These calculated values have been blurred a little, so none is exact

A complex of carbon replacing a boron atom and carbon substituting for nitrogen in h-BN was studied in approximate HSE06, where its ε(+1/0) − E_V equals 0.38 eV.